interface of Ca0.5Pb0.5SnO3 with LaScO3, strained to BaZrO3 (001); an ML model of a dielectric-dependent hybrid + spin-orbit coupling (remark: this method failed a lab check); CBM of LaScO3 relative to Ca0.5Pb0.5SnO3 2.4 eV
interface of BiAl0.5Lu0.5O3 with SrGeO3, strained to SrTiO3 (001); an ML model of a dielectric-dependent hybrid + spin-orbit coupling (remark: this method failed a lab check); CBM of SrGeO3 relative to BiAl0.5Lu0.5O3 -1.8 eV